Predictions of a model fitted to DFT for known or invented materials:

## amorphous hafnium oxide–Ba₃Cu interface, with 4.5 O/nm² at the interface
ML-r²SCAN results
remark: a learned potential made the glass
ideal work of separation with unrelaxed surfaces: 2.72 J/m^2

## AgF₁₆H₄Sb₂ (space group P1̄, #2)
ML-r2SCAN+rVV10 results
remark: without LO-TO splitting
maximum zone-center phonon frequency (no LO-TO splitting): 2996 cm-1

## GaN (space group P42/mnm), interstitial N
ML-HSE results
remark: further charges may be stable
E(-/0) - E_VBM: 2.37 eV

## Sr6Zr3O10S2 (space group P21/c)
ML-r²SCAN results
effective mass of holes: 1.89 m₀

## Sr2SbAs (space group Cm)
ML-HSE results
estimated E_g: 0.14 eV

## yttrium gallium aluminum phosphide YGa₁₂Al₃P₁₆ (space group I4̄3m, #217), substitutional zirconium impurity at the yttrium site (ZrY)
ML-HSE results
remark: further charges may be stable
E(0/+) - E_VBM: 1.57 eV

## scandium zinc carbide Sc₃Zn₃C (space group Fd3̄m, #227), zinc interstitial migration, path: the easiest
ML-r2SCAN on a learned potential's paths results
migration barrier E_m: 0.39 eV

## β-Al1.25Ga0.75O3/β-Al0.5In0.25Ga1.25O3 on β-Ga2O3(−201)
an ML model of a dielectric-dependent hybrid + SOC results
remark: this method failed a lab check
conduction band discontinuity ΔE_c (positive if higher in β-Al₀.₅In₀.₂₅Ga₁.₂₅O₃): -0.75 eV